Estimates for ideal, clean interfaces

We ran surrogate r2SCAN+rVV10 on Pm-3m LuMg(111) on P63/mmc Ti2GaN(0001) and found that its work of separation is 2.91 J/m².

When iron monoboride (001) [Pnma] on PtSb(10-10) [P6_3/mmc] is calculated with surrogate r2SCAN+rVV10, the work of separation is 2.28 J/m².

We ran surrogate r2SCAN+rVV10 on niobium diarsenide (20-1) [C2/m] on SrSn(010) [Cmcm] and found that its work of separation is 1.38 J/m².

When Hf3AlN(001) [Cmcm] on zirconium digermanide (021) [Cmcm] is calculated with surrogate r2SCAN+rVV10, the work of separation is 2.83 J/m².